1. CuZn2O3 in Cc, #9: ML-r2SCAN heat of formation -1.25 eV per atom
2. MoN in contact with β-Ga2O3(100): ML-r2SCAN interfacial energy -2.79 J/m²
3. largely disordered CuHf–Al2O3 interface, with 7 interfacial O atoms per nm²: ML-r2SCAN (remark: a learned potential made the glass) unrelaxed work of separation 3.36 J/m²
4. Ba4MgBeH12 in P1, #1: ML-HSE06 optical dielectric constant 3.88